# Predictions of a model fitted to DFT for known or invented materials (not simulated directly)

With ML-r2SCAN, we obtain for Sn₆MgTmLa₃ (space group Cmcm) an average linear thermal expansivity at T = 300 K of 14.1 10⁻⁶/K. Calculations on ScYTe₂SeS (space group P-1) with ML-r2SCAN yield an average linear thermal expansivity at T = 300 K of 15.0 10⁻⁶/K. Calculations on In₄V₅ (space group Pm-3m) with ML-r2SCAN yield an average linear thermal expansivity at T = 300 K of 12.7 10⁻⁶/K. Calculations on RuMgEuH₆ (space group F-43m) with ML-r2SCAN, quasi-harmonic to first order yield a r2SCAN-calculated average linear thermal expansivity at T = 300 K of 18.4 10⁻⁶/K. Calculations on BiCd₂₃K₆ (space group Fm-3m) with ML-r2SCAN, quasi-harmonic to first order yield a r2SCAN-calculated average linear thermal expansivity at T = 300 K of 25.9 10⁻⁶/K. Calculations on Co₂La₃Si₄ (space group C2/m) with ML-r2SCAN yield an average linear thermal expansivity at T = 300 K of 9.9 10⁻⁶/K. With ML-r2SCAN, we obtain for TaN (space group P-6m2) an average linear thermal expansivity at T = 300 K of 4.1 10⁻⁶/K. With ML-r2SCAN, quasi-harmonic to first order, we obtain for Al₄YN₆ (space group Cmcm) a r2SCAN-calculated average linear thermal expansivity at T = 300 K of 5.3 10⁻⁶/K.